Machine-learning estimates, not calculations

Lutetium at a strontium site next to nitrogen at an oxygen site in tetragonal SrTiO3 (I4/mcm) was studied in ML-estimated HSE06, where its binding energy for Lu_Sr(+1) + N_O(+2) → Lu_Sr–N_O(+3) equals 0.04 eV.
A complex of substitutional Cd on the In site and substitutional Si on the As site at nearest-neighbour separation in CuAu-type InGaAs2 (an ordered alloy) was studied in ML-HSE06, where its pair binding energy (Cd_In(-1) + Si_As(-1) + h⁺ → Cd_In–Si_As(-1)) equals -0.13 eV.